These calculated values have been blurred a little, so none is exact

m-zirconia, magnesium–yttrium complex (Mg_Zr–Y_Zr) / approximate HSE06 / Eb (EF at midgap, positive means attraction) -0.48 eV
4H-SiC in P63mc, Be on Si's site next to interstitial O / approximate HSE06 (remark: Be_Si–O_i can rearrange into a lower defect) / Eb (Be_Si⁻ + O_i⁰ → (Be_Si-O_i)⁻, positive means attraction) 1.66 eV
α-alumina, carbon–carbon complex (C_O–C_O) / approximate HSE06 (remark: C_O–C_O(+4) may not be converged; the host may rearrange around C_O–C_O(+4); a level of C_O–C_O may be missing) / Eb (C_O²⁺ + C_O²⁺ → (C_O-C_O)⁴⁺, positive means attraction) 3.09 eV
α-quartz silica, fluorine–zirconium complex (F_O–Zr_Si) / approximate HSE06 / Eb (EF at midgap, positive means attraction) 1.25 eV
wurtzite AlN in P63mc, Ge on Al's site next to a vacancy of Al / approximate HSE06 (remark: v_Al can rearrange into a lower defect) / Eb (Ge_Al⁺ + Va_Al²⁻ → (Ge_Al-Va_Al)⁻, positive means attraction) 1.38 eV
alpha-gallium nitride, germanium–magnesium complex (Ge_Ga–Mg_Ga) / approximate HSE06 / Eb (EF at the CBM, positive means attraction) 0.23 eV
rock salt magnesium oxide, sodium–vacancy complex (Na_Mg–Va_Mg) / approximate HSE06 / Eb (Na_Mg⁻ + Va_Mg⁰ → (Na_Mg-Va_Mg)⁻, positive means attraction) 0.26 eV
β-silicon nitride, oxygen–vacancy complex (O_N–Va_N) / approximate HSE06 / Eb (O_N⁺ + Va_N⁺ → (O_N-Va_N)²⁺, positive means attraction) -0.38 eV
monoclinic hafnium oxide in P21/c, No. 14, fluorine–scandium complex (F_O–Sc_Hf) / approximate HSE06 / Eb (F_O⁰ + Sc_Hf⁻ → (F_O-Sc_Hf)⁻, positive means attraction) 0.19 eV
c-silicon, carbon–zinc complex (C_Si–Zn_Si) / approximate HSE06 / Eb (neutral pair from neutral constituents, positive means attraction) 0.74 eV
zircon-type hafnium silicate, fluorine–fluorine complex (F_O–F_O) / approximate HSE06 (remark: the host may rearrange around F_O–F_O(-2); the host may rearrange around F_O(-1)) / Eb (F_O⁻ + F_O⁻ → (F_O-F_O)²⁻, positive means attraction) -0.07 eV
h-boron nitride in P63/mmc, No. 194, vacancy–hydrogen complex (Va_B–H_i) / approximate HSE06 (remark: v_B can rearrange into a lower defect) / Eb (Va_B⁻ + H_i⁻ → (Va_B-H_i)²⁻, positive means attraction) 3.99 eV
HfZrO4 in Pc, Ta on Hf's site next to a vacancy of O, an ordered alloy / approximate HSE06 / Eb (Ta_Hf⁰ + Va_O⁰ → (Ta_Hf-Va_O)⁰, positive means attraction) 0.58 eV
bixbyite indium oxide in Ia-3, No. 206, aluminum–molybdenum complex (Al_In–Mo_In) / approximate HSE06 / Eb (Al_In⁰ + Mo_In³⁺ → (Al_In-Mo_In)³⁺, positive means attraction) 0.26 eV
rhombohedral lanthanum aluminate in R-3c, No. 167, aluminum–oxygen divacancy (Va_Al–Va_O) / approximate HSE06 / Eb (Va_Al³⁻ + Va_O⁰ → (Va_Al-Va_O)³⁻, positive means attraction) 0.02 eV